MgRu2Ga2 (P4/mbm)
functional: ML-r²SCAN
remark: probably metallic, and in good metals electrons carry most of the heat
minimum lattice thermal conductivity: 1.1 W/mK

LiBaN (P42/mmc)
functional: ML-r²SCAN
minimum lattice thermal conductivity: 0.62 W/mK

Zn2NiRuPt2 (P-4b2)
functional: ML-r²SCAN
remark: probably metallic, and in good metals electrons carry most of the heat
minimum lattice thermal conductivity: 0.9 W/mK

Sc3Au4Zn (P4/mmm)
functional: ML-r²SCAN
remark: probably metallic, and in good metals electrons carry most of the heat
minimum lattice thermal conductivity: 0.56 W/mK

Re2NiSi2 (C2/m)
functional: ML-r²SCAN
remark: probably metallic, and in good metals electrons carry most of the heat
minimum lattice thermal conductivity: 1.2 W/mK

IrAl4Ga (F-43m)
functional: ML-r²SCAN
remark: probably metallic, and in good metals electrons carry most of the heat
minimum lattice thermal conductivity: 1.0 W/mK

YBe5 (Fm-3m)
functional: ML-r²SCAN
remark: probably metallic, and in good metals electrons carry most of the heat
minimum lattice thermal conductivity: 2.0 W/mK

Mg7SnTe8 (F-43m)
functional: ML-r2SCAN+rVV10
minimum lattice thermal conductivity: 0.35 W/mK

HoMgSi (Pnma)
functional: ML-r²SCAN
remark: probably metallic, and in good metals electrons carry most of the heat
minimum lattice thermal conductivity: 0.80 W/mK

Ba2Rh3PtGa4 (P-4m2)
functional: ML-r²SCAN
remark: probably metallic, and in good metals electrons carry most of the heat
minimum lattice thermal conductivity: 0.58 W/mK

FeCaZn2 (P4/mmm)
functional: ML-r²SCAN
remark: probably metallic, and in good metals electrons carry most of the heat
minimum lattice thermal conductivity: 0.76 W/mK

Sr5In18Co4Ag (I-42m)
functional: ML-r²SCAN
remark: probably metallic, and in good metals electrons carry most of the heat
minimum lattice thermal conductivity: 0.48 W/mK